TaCrAg in Amm2, orthorhombic; ML-HSE06; predicted band gap 0.0 eV
AlCdCo2BAu2S8 in I-4, tetragonal; ML-r2SCAN; mean electron effective mass 4 m_e